Formula; Symmetry; Theory; Bulk modulus K [GPa]
BaZr2Ni3; P4/mmm; ML-r2SCAN; 76